ML estimates for real and hypothetical materials

Ga₁₅Ge₃₂Si₁₃S₄₀ glass (at.%); ML-r²SCAN+D3 (remark: a learned potential made the glass); formation energy: -0.27 eV/atom
Ge₄Si₁₁As₃₅Te₃₁Se₁₉ glass (at.%); ML-r²SCAN+D3 (remark: a learned potential made the glass); formation energy: 0.00 eV/atom
Mg₀.₃₉Si₀.₃₅La₀.₂₆O₀.₉₇N₀.₃₄ glass; ML-r2SCAN (remark: a learned potential made the glass); formation energy: -2.62 eV/atom
amorphous Al80Ga20 oxynitride with 39% N; ML-r2SCAN (remark: a learned potential made the glass); formation energy: -2.19 eV/atom
amorphous Sb74Ta26 oxide; ML-r2SCAN (remark: a learned potential made the glass); formation energy: -2.02 eV/atom
amorphous S49Ta26Mg25 oxide; ML-r2SCAN (remark: a learned potential made the glass); formation energy: -2.61 eV/atom
amorphous As64Ta36 oxynitride with 14% N; ML-r2SCAN (remark: a learned potential made the glass); formation energy: -2.07 eV/atom
Ge₁₄Si₁₃Te₂₅Se₄₈ glass (at.%); ML-r²SCAN+D3 (remark: a learned potential made the glass); formation energy: -0.17 eV/atom
amorphous Si45Y45Ta10 oxynitride with 16% N; ML-r2SCAN (remark: a learned potential made the glass); formation energy: -3.01 eV/atom
Ba₀.₅₅Ga₀.₄₅O₀.₆₁N₀.₄₁ glass; ML-r2SCAN (remark: a learned potential made the glass); formation energy: -1.82 eV/atom
amorphous Ge26Te52Se22; ML-r²SCAN+D3 (remark: a learned potential made the glass); formation energy: -0.01 eV/atom
Ga₁₂Ge₂₂Te₆₆ glass (at.%); ML-r²SCAN+D3 (remark: a learned potential made the glass); formation energy: -0.04 eV/atom
amorphous As33Sb21Se34S12; ML-r²SCAN+D3 (remark: a learned potential made the glass); formation energy: -0.06 eV/atom
Ge₂₁As₃₁Sb₁₉S₂₉ glass (at.%); ML-r²SCAN+D3 (remark: a learned potential made the glass); formation energy: -0.03 eV/atom
Ga₁₆Si₂₃Sb₁₇Se₄₄ glass (at.%); ML-r²SCAN+D3 (remark: a learned potential made the glass); formation energy: -0.25 eV/atom
amorphous As30Si15Se37Te18; ML-r²SCAN+D3 (remark: a learned potential made the glass); formation energy: -0.10 eV/atom
Si₁₉As₁₂Te₆₀Se₉ glass (at.%); ML-r²SCAN+D3 (remark: a learned potential made the glass); formation energy: 0.01 eV/atom
Si₀.₉₃La₀.₀₇O₁.₂₂N₀.₅ glass; ML-r2SCAN (remark: a learned potential made the glass); formation energy: -2.34 eV/atom
Ta₀.₅₈Si₀.₄₂O₁.₅N₀.₅₃ glass; ML-r2SCAN (remark: a learned potential made the glass); formation energy: -2.35 eV/atom
amorphous Ge8Si12As25Te44Se11; ML-r²SCAN+D3 (remark: a learned potential made the glass); formation energy: 0.03 eV/atom
TeO₁.₇₁N₀.₁₉ glass; ML-r2SCAN (remark: a learned potential made the glass); formation energy: -1.34 eV/atom
(TiO₂)₀.₆₅₉(SiO₂)₀.₂₄₂(La₂O₃)₀.₀₉₉ glass; ML-r2SCAN (remark: a learned potential made the glass); formation energy: -3.09 eV/atom
amorphous Si66Y27Al7 oxide; ML-r2SCAN (remark: a learned potential made the glass); formation energy: -3.16 eV/atom
Ta₀.₅₃Si₀.₄₁Y₀.₀₆O₂.₀₄N₀.₁₃ glass; ML-r2SCAN (remark: a learned potential made the glass); formation energy: -2.85 eV/atom